Estimated by a model fitted to DFT

W migration by the interstitial mechanism in GeO2 (space group P42/mnm) (rutile, charge 0) was studied in ML-estimated r2SCAN meta-GGA, where its migration barrier equals 1.82 eV. Interstitial Mo diffusion in zinc-blende ZnTe (doubly positive) was studied in ML-predicted r2SCAN meta-GGA, where its migration barrier equals 0.76 eV. Within ML-predicted HSE06 hybrid DFT, O migration by the interstitial mechanism in GaP (space group F-43m) (zinc-blende, charge -2) is found to have a migration barrier of 1.82 eV. Within ML-estimated r2SCAN meta-GGA, Zr migration by the interstitial mechanism in WSe2 (space group P63/mmc) (bulk 2H, charge +2) is found to have a migration barrier of 1.72 eV. Interstitial Cr diffusion in hexagonal boron nitride (singly positive) was studied in surrogate HSE06 hybrid DFT, where its migration barrier equals 0.38 eV. Within ML-predicted HSE06 hybrid DFT, interstitial N diffusion in zinc-blende indium phosphide (singly negative) is found to have a migration barrier of 1.68 eV. $\mathrm{V_{Ga}}$-mediated $\mathrm{W_{Ga}}$ diffusion in zinc-blende gallium arsenide (doubly negative) was studied in surrogate HSE06 hybrid DFT, where its migration barrier equals 2.32 eV. Within surrogate HSE06 hybrid DFT, interstitial Zr diffusion in β-silicon nitride (net charge 0) is found to have a migration barrier of 0.71 eV. Ca migration by the interstitial mechanism in HfZrO4 (space group Pc) (ordered ferroelectric, charge +2) was studied in estimated HSE06 hybrid DFT, where its migration barrier equals 2.1 eV. Interstitial H diffusion in rhombohedral lanthanum aluminate (singly negative) was studied in ML-estimated HSE06 hybrid DFT, where its migration barrier equals 0.89 eV. Within estimated HSE06 hybrid DFT, interstitial Hf diffusion in zinc-blende cadmium telluride (triply positive) is found to have a migration barrier of 1.38 eV. Interstitial As diffusion in wurtzite beryllium oxide (singly positive) was studied in ML-predicted r2SCAN meta-GGA, where its migration barrier equals 1.24 eV. W migration by the interstitial mechanism in HfO2 (space group Pca21) (polar orthorhombic, charge 0) was studied in ML-estimated HSE06 hybrid DFT, where its migration barrier equals 2.43 eV. Within surrogate r2SCAN meta-GGA, Mg migration by the vacancy mechanism in TiC (space group Fm-3m) (rock-salt, on Ti's site, paired with a vacancy of Ti) is found to have a migration barrier of 4.91 eV. Within surrogate r2SCAN meta-GGA, $\mathrm{V_{Zn}}$-mediated $\mathrm{Si_{Zn}}$ diffusion in zinc-blende ZnSe (doubly negative) is found to have a migration barrier of 1.77 eV. $\mathrm{V_{B}}$-mediated $\mathrm{Be_{B}}$ diffusion in zinc-blende boron arsenide (doubly positive) was studied in estimated HSE06 hybrid DFT, where its migration barrier equals 3.2 eV.